Estimated by a model fitted to DFT

zircon-type hafnium(IV) silicate, vacancy-mediated Te diffusion on the O sublattice, net charge 0; ML-hybrid DFT (HSE06); migration barrier: 4.33 eV
anatase titanium(IV) oxide, migration of the vanadium interstitial, doubly positive; ML-predicted DFT (r2SCAN); migration barrier: 1.15 eV
zincblende zinc monosulfide, migration of the Be interstitial, doubly positive; estimated DFT (r2SCAN); migration barrier: 0.81 eV
Y2O3 (Ia-3), Cl migration by the vacancy mechanism, bixbyite, on O's site, paired with a vacancy of O, charge +1; ML-estimated DFT (r2SCAN); migration barrier: 2.67 eV
CaF2 (Fm-3m), Si migration by the interstitial mechanism, fluorite-type, charge -2; ML-estimated DFT (r2SCAN); migration barrier: 1.03 eV
Cu2O (Pn-3m), B migration by the interstitial mechanism, cuprite, charge +1; ML-hybrid DFT (HSE06); migration barrier: 0.89 eV
zincblende gallium(III) antimonide, vacancy-mediated Y diffusion on the Ga sublattice, singly negative; surrogate hybrid DFT (HSE06); migration barrier: 1.96 eV
bixbyite scandium sesquioxide, vacancy-mediated W diffusion on the Sc sublattice, doubly negative; ML-DFT (r2SCAN); migration barrier: 3.16 eV
bulk 2H-moly disulfide, migration of the W interstitial, net charge 0; surrogate hybrid DFT (HSE06); migration barrier: 1.43 eV
GeO2 (P42/mnm), Cr migration by the interstitial mechanism, rutile, charge 0; ML-estimated DFT (r2SCAN); migration barrier: 0.94 eV
hexagonal lanthanum sesquioxide, migration of the Ta interstitial, net charge +4; ML-DFT (r2SCAN); migration barrier: 1.95 eV
bixbyite diindium trioxide, vacancy-mediated C diffusion on the O sublattice, doubly negative; surrogate DFT (r2SCAN); migration barrier: 2.77 eV
fluorite-type cobalt disilicide, vacancy-mediated As diffusion on the Co sublattice; ML-predicted DFT (r2SCAN); migration barrier: 2.85 eV
AlN (P63mc), Te migration by the vacancy mechanism, wurtzite, on N's site, paired with a vacancy of N, charge +2; surrogate DFT (r2SCAN); migration barrier: 4.86 eV
zincblende cadmium(II) telluride, migration of the W interstitial, triply positive; ML-predicted hybrid DFT (HSE06); migration barrier: 1.29 eV
zincblende indium monophosphide, migration of the vanadium interstitial, singly positive; surrogate hybrid DFT (HSE06); migration barrier: 1.06 eV
diamond-cubic elemental silicon, vacancy-mediated Sb diffusion on the Si sublattice, net charge 0; ML-DFT (r2SCAN); migration barrier: 1.32 eV
rhombohedral yttrium oxide fluoride, vacancy-mediated Na diffusion on the Y sublattice, net charge -5; ML-estimated DFT (r2SCAN); migration barrier: 2.69 eV
orthorhombic disilicon dinitride oxide, migration of the F interstitial, singly positive; ML-hybrid DFT (HSE06); migration barrier: 1.89 eV
GaP (F-43m), S migration by the interstitial mechanism, zinc-blende, charge +2; ML-estimated DFT (r2SCAN); migration barrier: 1.12 eV
ordered zincblende Si0.5Ge0.5, migration of the vanadium interstitial, singly positive; ML-predicted hybrid DFT (HSE06); migration barrier: 1.04 eV
WC-type tantalum(III) nitride, vacancy-mediated Ga diffusion on the N sublattice; surrogate DFT (r2SCAN); migration barrier: 4.97 eV
zincblende boron monoarsenide, migration of the Te interstitial, singly positive; ML-hybrid DFT (HSE06); migration barrier: 1.77 eV
SiC (F-43m), P migration by the interstitial mechanism, 3C, charge +3; ML-predicted DFT (r2SCAN); migration barrier: 2.49 eV